Machine-learning estimates, not calculations

| crystal | symmetry | system | method | remark | result |
|---|---|---|---|---|---|
| monoclinic HfO2 | - | O_Hf substitutional defect directly beside a vacant Hf site | ML-HSE06 | shallow levels aren't counted | transition level for -1/-2 relative to the VBM 1.82 eV |
| α-Al2O3 | - | Ti_Al-Ni_i pair | ML-predicted HSE06 | - | charge-conserving binding energy for Ti_Al(+1) + Ni_i(+2) → Ti_Al–Ni_i(+3) -0.94 eV |
| 4H-SiC | P63mc | Ag at a site normally held by C paired with one Ge atom in place of a host Si atom at nearest-neighbour distance | estimated HSE06 | shallow levels aren't counted | ε(+1/0) referenced to the valence band edge 0.94 eV |